YGdO3 [Pnma] by ML-PBE0 (remark: without LO-TO splitting) => highest Γ-point phonon frequency 629 cm-1
CsZn5Cl11 [C2/m] by ML-r2SCAN and r2SCAN+rVV10 => ion-clamped dielectric constant 2.84
Ni2Ga3/3C-SiC(001) interface by ML-r2SCAN with HSE06 band edges (remark: this method failed a lab check) => electron barrier height 0.68 eV
Pd(001) on Hf-ended HfB2(0001) (aluminium diboride structure) by ML-r2SCAN+rVV10 (remark: this method failed a lab check) => interfacial cleavage energy 5.77 J m⁻²
(001) Zr12Sn5Bi7Ru3Rh2 surface [P4/nmm] by ML-r2SCAN meta-GGA => E_surf 0.24 J m⁻²
amorphous Si75Sc20Mo5 oxide by ML-r2SCAN meta-GGA (remark: a learned potential made the glass) => form. energy -3.01 eV atom⁻¹
Ba2HfSiO6 [P21/c], O vacancy, defect formation energy minimized over growth conditions by ML-r2SCAN with HSE06 band edges (remark: further charges may be stable) => defect formation energy E^f for a mid-gap Fermi level -0.04 eV
C4H4Li2O6 [Cc], at a temperature of 300 K by ML-r2SCAN+rVV10 => isotopically pure κ_ph 2.35 W/(m·K)
TiV2AuN [P4/mmm] by ML-r2SCAN meta-GGA => modulus of rigidity (G) 115 GPa
ScAl3/Si(110) interface by ML-r2SCAN with HSE06 band edges (remark: this method failed a lab check) => electron barrier height 0.39 eV
Pd(100) on YScO3(001), fit 2 by ML-r2SCAN+rVV10 with HSE06 band edges (remark: this method failed a lab check) => electron barrier height 3.76 eV
(110) YTi2O5 surface [Pmmn] by ML-r2SCAN meta-GGA => E_surf 1.03 J m⁻²
ordered FIn0.5Ga0.5 [P4/mmm] by ML-r2SCAN meta-GGA => Drude plasma frequency 4.94 eV
P5Rh2Ge [I4/mcm] by ML-r2SCAN meta-GGA => Drude plasma frequency 3.15 eV
V12WN3 [R-3] by ML-r2SCAN meta-GGA => modulus of rigidity (G) 93 GPa
LaPt3SnB [P1] by ML-r2SCAN meta-GGA => ΔH_f -0.83 eV atom⁻¹
In21Cu6Ag4P14 [P-31m] by ML-r2SCAN meta-GGA => Drude plasma frequency 2.49 eV
stack with a mixed oxide of boron (50%) and tantalum (50%) between amorphous SiO2 and amorphous HfO2 by ML-r2SCAN meta-GGA (remark: a learned potential made the glass; this method failed a lab check; the HfO2 is largely crystalline) => change in threshold voltage -0.218 V
ordered CuGa0.5Al0.5O2 [P-3m1], Mg substitutional on Cu by ML-r2SCAN with HSE06 band edges (remark: further charges may be stable) => (+/0) thermodynamic transition level above the valence band edge 2.54 eV
Ca2V2O7 [C2/c] by ML-r2SCAN meta-GGA => hole effective mass 6.9 m0
amorphous Sn67S15Si9Zn9 oxide by ML-r2SCAN meta-GGA (remark: a learned potential made the glass) => zero-frequency dielectric constant 11.8
Zn2HfF8 [Pmn21] by ML-r2SCAN meta-GGA => electron band mass 0.55 m0
Ba4PtAu [C2/c], neutral Ba vacancy, Ba-rich conditions by ML-r2SCAN meta-GGA => E_form 1.39 eV
La4SbAs3P8S4O48 [P1] by ML-r2SCAN meta-GGA => hole effective mass 21.2 m0